Calculated results with some random noise added

monoclinic HfO2 (P21/c), La on Hf's site next to a vacancy of O by approximate HSE06 => binding energy for E_F pinned at mid-gap 1.27 eV